Estimates from a network trained on simulations for real and hypothetical materials (not simulated directly).

Formula, Symmetry, Method, Predicted change in the smallest direct energy gap per unit volumetric strain [eV]
La3Y2Fe3WO15, P-1, ML-DFT (r2SCAN), 1.7